# Output of a DFT surrogate for materials that may not exist (not calculations)

We ran ML-r2SCAN on the (310) face of Sr4YS5 (space group I4/m) and found that its electron work function is 1.8 eV.

We ran ML-r2SCAN+rVV10 on Ag3PS4(100) deposited on BaHfN2(001) (remark: this method failed a lab check) and found that its W_sep is 0.9 J m⁻².

When Ca5In3Fe6Ir2 (space group P2/m) is calculated with ML-r2SCAN, the predicted energy gap is 0.0 eV.

We ran ML-HSE06 on the (110) face of Mn2GeO5 (space group Cmcm) (from the bulk band edges) and found that its ionization potential (IP) is 6.5 eV.

When the (001) face of Zn8GaSn5Ir4 (space group Cm) is calculated with an ML model of the study of adsorption in HSE06+D4 (starting from r2SCAN's structures), the adsorption energy E_ads of CO calculated using HSE06 with the D4 dispersion correction is -1.4 eV.

We ran ML-HSE06 on the (10-14) face of ScSbO3 (space group R-3) (from the bulk band edges) and found that its ionization potential (IP) is 6.1 eV.

When HfMnRuPt (space group F-43m) is calculated with ML-r2SCAN, the predicted energy gap is 0.0 eV.

When the ZnTe(110)/CuInS2(110) heterojunction is calculated with ML-r2SCAN+rVV10 with HSE06 band edges, the valence band lineup (ZnTe measured from CuInS2) is 0.2 eV.

When Pnma Sb2Se3(100) on Pm-3m TmTl(110) is calculated with ML-r2SCAN+rVV10 (remark: this method failed a lab check), the W_sep is 1.7 J m⁻².

When CrY2Zn (space group P4/mmm) is calculated with ML-r2SCAN, the formation enthalpy is -0.1 eV per atom.

We ran an ML model of a dielectric-dependent hybrid with spin–orbit coupling on β-AlIn0.25Ga0.75O3/β-Ga2O3 on β-Ga2O3(010) (remark: this method failed a lab check) and found that its valence band lineup (β-AlIn0.25Ga0.75O3 measured from β-Ga2O3) is -0.1 eV.

When Ca3Mn2Si3O12 (space group I4_1/a) is calculated with ML-r2SCAN+U and PBEsol+U, the ε_inf is 4.0.

We ran ML-r2SCAN on Hf5Zn5Co4Cu6 (space group Pmmm) and found that its intraband plasma frequency is 2.7 eV.

When Bi2TeSe2 (space group Immm) (at 300 K) is calculated with ML-r2SCAN+rVV10, the monoisotopic lattice thermal conductivity is 1.4 W/(m K).

When MgCoGeO4 (space group Pnma) is calculated with ML-r2SCAN+U and HSE06, the ε_inf is 3.3.

We ran ML-r2SCAN on LiZr12Zn2Mo3N3 (space group Fd-3m) and found that its formation enthalpy is -0.6 eV per atom.